Q: What does ML-DFT-r2SCAN give for the (001) surface of YMn2Si2 (I4/mmm)?
A: The work function is 2.8 eV.

Q: What does ML-DFT-r2SCAN give for the Pt6GaSn2(10-10) surface (P-62m, #189)?
A: The work function is 4.8 eV.

Task: estimate the ML-r²SCAN+rVV10 result for the Ag2PbTe3(20-21) surface (P-3m1, #164).
Answer: work function 4.8 eV

Q: What does ML-DFT-r2SCAN give for the Cu4Be(102) surface (P4/mmm, #123)?
A: The work function is 4.8 eV.

Task: estimate the ML-DFT-PBEsol result for the Se3Al(211) surface (Pm-3n, #223).
Answer: work function 5.2 eV

Q: What does ML-DFT-r2SCAN give for the Ba8Zn2In3(001) surface (P2/m, #10)?
A: The work function is 2.3 eV.

Q: What does ML-RPBE give for the KGaSn7(110) surface (P-43m, #215)?
A: The work function is 3.7 eV.

Q: What does ML-DFT-r2SCAN give for the Rh2Pd(010) surface (Fddd, #70)?
A: The work function is 5.0 eV.